Estimates for ideal, clean interfaces

Crystal & Functional & Work per unit area to separate the interface into two free surfaces [J m⁻²] \\
\hline
ZrSe3(001) (P21/m)/CaHI(001) (P4/nmm) interface & ML-predicted r²SCAN+rVV10 & 0.21 \\